Predictions of a model fitted to DFT for real and hypothetical materials (not calculations)

ML-r2SCAN run on film of Pb3Ir on a-SiO2 (remark: a learned potential made the glass; this method failed a lab check) finished: Φm,eff = 3.9 eV
ML-r2SCAN run on film of Ru3Tc on a-ZrO2 (remark: a learned potential made the glass; this method failed a lab check) finished: Φm,eff = 4.4 eV
ML-r2SCAN run on film of CrFe on a-Al2O3, interfacial oxygen 2 nm⁻² (remark: a learned potential made the glass; this method failed a lab check) finished: Φm,eff = 4.4 eV
ML-r2SCAN run on film of crystalline MoTaN2 on a-Al2O3 (remark: a learned potential made the glass; this method failed a lab check) finished: Φm,eff = 4.9 eV
ML-r2SCAN run on NiTa on amorphous ZrO2 with 2 O/nm² between them (remark: a learned potential made the glass; this method failed a lab check) finished: Φm,eff = 4.0 eV
ML-r2SCAN run on film of crystalline Hf3NbC4 on a-ZrO2 (remark: a learned potential made the glass; this method failed a lab check) finished: Φm,eff = 4.1 eV
ML-r2SCAN run on film of Re3Hf on a-SiO2 (remark: a learned potential made the glass; this method failed a lab check) finished: Φm,eff = 3.9 eV
ML-r2SCAN run on Ti3Ru on amorphous HfSiO4 (remark: a learned potential made the glass; this method failed a lab check) finished: Φm,eff = 4.0 eV
ML-r2SCAN run on film of Ni3Si on a-Al2O3 (remark: a learned potential made the glass; this method failed a lab check) finished: Φm,eff = 4.4 eV
ML-r2SCAN run on film of Sn3Zn on a-HfO2 (remark: a learned potential made the glass; this method failed a lab check) finished: Φm,eff = 4.2 eV
ML-r2SCAN run on film of TiZr on a-HfSiO4 (remark: a learned potential made the glass; this method failed a lab check) finished: Φm,eff = 3.9 eV
ML-r2SCAN run on film of LuIr on a-ZrO2 (remark: a learned potential made the glass; this method failed a lab check) finished: Φm,eff = 3.7 eV
ML-r2SCAN run on film of Ti3Zr on a-ZrO2 (remark: a learned potential made the glass; this method failed a lab check) finished: Φm,eff = 3.7 eV
ML-r2SCAN run on film of Ca3Sb on a-ZrO2 (remark: a learned potential made the glass; this method failed a lab check) finished: Φm,eff = 3.5 eV
ML-r2SCAN run on film of crystalline Ti3Au on a-Al2O3, interfacial oxygen 2 nm⁻² (remark: a learned potential made the glass; this method failed a lab check) finished: Φm,eff = 3.8 eV
ML-r2SCAN run on film of largely disordered Ni3Hf on a-SiO2 (remark: a learned potential made the glass; this method failed a lab check) finished: Φm,eff = 3.9 eV
ML-r2SCAN run on film of crystalline V3Pt on a-Al2O3 (remark: a learned potential made the glass; this method failed a lab check) finished: Φm,eff = 4.2 eV
ML-r2SCAN run on film of AlFe on a-SiO2 (remark: a learned potential made the glass; this method failed a lab check) finished: Φm,eff = 3.9 eV
ML-r2SCAN run on crystalline Hf3Al on amorphous ZrO2 (remark: a learned potential made the glass; this method failed a lab check) finished: Φm,eff = 3.6 eV
ML-r2SCAN run on film of Pt3Sr on a-HfO2 (remark: a learned potential made the glass; this method failed a lab check) finished: Φm,eff = 3.9 eV
ML-r2SCAN run on film of crystalline Mo3HfC4 on a-ZrO2 (remark: a learned potential made the glass; this method failed a lab check) finished: Φm,eff = 4.1 eV
ML-r2SCAN run on film of largely disordered BeTi on a-Al2O3 (remark: a learned potential made the glass; this method failed a lab check) finished: Φm,eff = 3.7 eV
ML-r2SCAN run on film of crystalline HfTiN2 on a-ZrO2, interfacial oxygen 4.5 nm⁻² (remark: a learned potential made the glass; this method failed a lab check) finished: Φm,eff = 4.3 eV
ML-r2SCAN run on film of crystalline PtTa on a-Al2O3 (remark: a learned potential made the glass; this method failed a lab check) finished: Φm,eff = 4.5 eV